Machine-learning estimates, not calculations

[ML-predicted r²SCAN+rVV10] Rh(001)/RuSi(110) stack (remark: this method has passed no lab check, and failed one on pairs that react): W_sep = 4.52 J m-2
[ML-predicted r²SCAN+rVV10] I4/mcm Ir3Si(001) on Fm-3m Pb(111): W_sep = 3.02 J m-2
[ML-predicted r²SCAN+rVV10] Ga(010)/HfC(110) stack (remark: this method has passed no lab check, and failed one on pairs that react): W_sep = 3.1 J m-2
[ML-predicted r²SCAN+rVV10] Fm-3m ZrC(100) on F-43m InP(110) (remark: this method failed a lab check: work of separation): W_sep = 0.97 J m-2
[ML-predicted r²SCAN+rVV10] P-62m TaN(10-10) on Fm-3m La(100): W_sep = 3.44 J m-2
[ML-predicted r²SCAN+rVV10] Fm-3m Pd(110) on F-43m InP(110) (remark: this method failed a lab check: work of separation): W_sep = 3 J m-2
[ML-predicted r²SCAN+rVV10] trigonal Ta2C(0001)/1T'-MoTe2(001) stack: W_sep = 1.91 J m-2
[ML-predicted r²SCAN+rVV10] tetragonal V3B2(110)/rhombohedral BaTiF6(01-12) stack (remark: this method failed a lab check: work of separation): W_sep = 1.23 J m-2
[ML-predicted r²SCAN+rVV10] cubic ScSb(100)/tetragonal PbTiO3(210) stack (remark: this method failed a lab check: work of separation): W_sep = 1.56 J m-2
[ML-predicted r²SCAN+rVV10] Be(0001)/rock salt-structured TaN(001) stack (remark: this method has passed no lab check, and failed one on pairs that react): W_sep = 2.6 J m-2
[ML-predicted r²SCAN+rVV10] rhombohedral KPrO2(0001)/tetragonal SnO(001) stack: W_sep = 0.23 J m-2
[ML-predicted r²SCAN+rVV10] cubic Rb2Se(110)/half-Heusler ThNiSn(110) stack: W_sep = 0.94 J m-2
[ML-predicted r²SCAN+rVV10] cubic V3Si(111)/tetragonal Ca4Sb2O(001) stack (remark: this method failed a lab check: work of separation): W_sep = 1.45 J m-2
[ML-predicted r²SCAN+rVV10] rhombohedral LaCuO3(11-20)/hexagonal Nb2GaC(0001) stack: W_sep = 6.19 J m-2
[ML-predicted r²SCAN+rVV10] hexagonal Be(0001)/α-V3S(110) stack: W_sep = 3 J m-2
[ML-predicted r²SCAN+rVV10] Im-3m Fe(111) on Fd-3m PrMg2(111): W_sep = 3.08 J m-2
[ML-predicted r²SCAN+rVV10] hexagonal C(0001)/cubic SrS(100) stack (remark: this method failed a lab check: work of separation): W_sep = 0.29 J m-2
[ML-predicted r²SCAN+rVV10] CsCl-type YbIn(111)/orthorhombic InGaN2(100) [wurtzite (11-20)] stack (remark: this method failed a lab check: work of separation): W_sep = 2.14 J m-2
[ML-predicted r²SCAN+rVV10] tetragonal CuBSe2(110)/cubic Li2Se(111) stack: W_sep = 0.3 J m-2
[ML-predicted r²SCAN+rVV10] C2/m NbSb2(20-1) on Fm-3m Rb2SnCl6(100) (remark: this method failed a lab check: work of separation): W_sep = 0.22 J m-2
[ML-predicted r²SCAN+rVV10] Pm-3m YZn(110) on Cmc21 Si2N2O(100) (remark: this method failed a lab check: work of separation): W_sep = 3.32 J m-2
[ML-predicted r²SCAN+rVV10] P21/m ZrTe3(10-1) on P63/mmc PtSn(10-10): W_sep = 0.88 J m-2
[ML-predicted r²SCAN+rVV10] P63/mmc Cr2AlC(10-10) on F-43m CdS(110) (remark: this method failed a lab check: work of separation): W_sep = 0.97 J m-2
[ML-predicted r²SCAN+rVV10] orthorhombic Si2CN4(100)/cubic CsBr(110) stack: W_sep = 0.5 J m-2
[ML-predicted r²SCAN+rVV10] hexagonal La(0001)/C49 ZrSi2(001) stack: W_sep = 2.62 J m-2
[ML-predicted r²SCAN+rVV10] monoclinic CuAl(11-2)/cubic YZn(110) stack: W_sep = 2.79 J m-2
[ML-predicted r²SCAN+rVV10] rhombohedral CuGaO2(01-12)/tetragonal Cs2HgO2(001) stack: W_sep = 0.39 J m-2
[ML-predicted r²SCAN+rVV10] tetragonal Ni3P(110)/monoclinic CuAl(11-2) stack: W_sep = 2.74 J m-2
[ML-predicted r²SCAN+rVV10] tetragonal Fe2B(101)/orthorhombic Sr2PdO3(001) stack (remark: this method failed a lab check: work of separation): W_sep = 1.2 J m-2
[ML-predicted r²SCAN+rVV10] fcc Ag(100)/monoclinic BiVO4(010) stack (remark: this method failed a lab check: work of separation): W_sep = 0.85 J m-2
[ML-predicted r²SCAN+rVV10] tetragonal ZnP2(001)/orthorhombic Si2N2O(110) stack: W_sep = 1.89 J m-2
[ML-predicted r²SCAN+rVV10] Imm2 Cu2SnTe3(010) on Fm-3m K2S(111) (remark: this method failed a lab check: work of separation): W_sep = 0.33 J m-2